Machine-learning estimates for real and hypothetical materials (not first-principles results):

1. Sn in Im-3m, Mn in dilute solid solution: ML-r²SCAN heat of solution ΔH_sol from the pure element 0.4 eV
2. AlCoLiF6 in P42nm: ML-r2SCAN+U and HSE06 ion-clamped dielectric constant 2.1
3. BaHfNi2 in P4/mmm: ML-r²SCAN E_form -0.2 eV atom⁻¹
4. In2BaSe4 in Cccm: ML-r2SCAN+rVV10 predicted Eg 2.2 eV
5. GaAgGeSe4 in I-4: ML-r²SCAN (remark: without LO-TO splitting) highest Γ-point phonon frequency 278 cm^-1
6. amorphous 60SiO2–17.6Al2O3–22.4MgO (mol%): ML-HSE06 (remark: a learned potential made the glass) predicted energy gap including band tails 5.5 eV
7. YSn3 on Ge(111): ML-r²SCAN interface energy 0.1 J/m^2
8. amorphous Al79Ga16W5 oxide: ML-r2SCAN+rVV10 (remark: a learned potential made the glass) E 145 GPa